Estimated by a model fitted to DFT

WC-type zirconium monotelluride (11-20)/Fe2P-type palladium silicide (0001) stack
functional: ML-r2SCAN+rVV10
work of separation: 2.28 J/m²

P63/mmc Tc(10-10) on I41/a BaWO4(001)
functional: ML-r2SCAN+rVV10
remark: this method failed a lab check: work of separation
work of separation: 1.08 J/m²

CrSi2-type niobium digermanide (0001)/tetragonal tin(101) stack
functional: ML-r2SCAN+rVV10
work of separation: 1.79 J/m²

titanium disilicide (010) (Cmcm)/cubic hafnium nitride (100) stack
functional: ML-r2SCAN+rVV10
work of separation: 2.6 J/m²

cubic LaRu2(110)/hexagonal tantalum diboride (10-11) stack
functional: ML-r2SCAN+rVV10
work of separation: 3.77 J/m²

cubic scandium trialuminide (110)/hexagonal Ta2GaC(0001) stack
functional: ML-r2SCAN+rVV10
work of separation: 3.65 J/m²

monoclinic Nb2Se(001)/cubic PtAl(100) stack
functional: ML-r2SCAN+rVV10
work of separation: 1.53 J/m²

Y(0001) on Li3PO4(110) (lithiophosphate structure)
functional: ML-r2SCAN+rVV10
remark: this method failed a lab check: a work of adhesion's change between two substrates
work of separation: 0.79 J/m²

tetragonal zirconium dihydride (101)/orthorhombic Ba2ZnBi2(011) stack
functional: ML-r2SCAN+rVV10
remark: this method failed a lab check: work of separation
work of separation: 1.03 J/m²

L12 VRh3(100)/cubic barium fluoride (111) stack
functional: ML-r2SCAN+rVV10
remark: this method failed a lab check: work of separation
work of separation: 0.98 J/m²

I-42d AgGaTe2(101) on P63/mmc LaSeF(0001)
functional: ML-r2SCAN+rVV10
work of separation: 0.52 J/m²

trigonal zirconium disulfide (0001)/tetragonal Cu2CdSiTe4(001) stack
functional: ML-r2SCAN+rVV10
work of separation: 0.38 J/m²

R-3 CaSnO3(01-12) on Fm-3m CsF(110)
functional: ML-r2SCAN+rVV10
work of separation: 0.8 J/m²

trigonal dititanium oxide (01-11)/rhombohedral aluminum carbide (0001) stack
functional: ML-r2SCAN+rVV10
remark: this method failed a lab check: work of separation
work of separation: 1.76 J/m²

trigonal barium antimonate (10-12)/tetragonal strontium orthotitanate (001) stack
functional: ML-r2SCAN+rVV10
work of separation: 1.19 J/m²

trigonal Ho2O2Se(01-11)/cubic carbon(100) stack
functional: ML-r2SCAN+rVV10
work of separation: 1.98 J/m²

tetragonal tin(110)/hexagonal Pt2Si3(0001) stack
functional: ML-r2SCAN+rVV10
work of separation: 1.88 J/m²

L12 NbRh3(111)/body-centered tetragonal protactinium(110) stack
functional: ML-r2SCAN+rVV10
work of separation: 4.96 J/m²

monoclinic barium orthotitanate (001)/trigonal Sm2O2Se(01-11) stack
functional: ML-r2SCAN+rVV10
work of separation: 0.79 J/m²

P41212 Ti5Si4(001) on Fm-3m Co(100)
functional: ML-r2SCAN+rVV10
work of separation: 4.6 J/m²

orthorhombic Ir2Si(100)/hexagonal titanium diboride (10-12) stack
functional: ML-r2SCAN+rVV10
work of separation: 5.35 J/m²

tetragonal dimolybdenum nitride (101)/trigonal SrMg2As2(10-11) stack
functional: ML-r2SCAN+rVV10
remark: this method failed a lab check: work of separation
work of separation: 1.95 J/m²

cubic HfRu(111)/hexagonal tungsten disulfide (0001) stack
functional: ML-r2SCAN+rVV10
remark: this method failed a lab check: work of separation
work of separation: 1.47 J/m²

hexagonal cadmium(10-11)/rhombohedral scandium borate (10-14) stack
functional: ML-r2SCAN+rVV10
remark: this method failed a lab check: work of separation
work of separation: 0.49 J/m²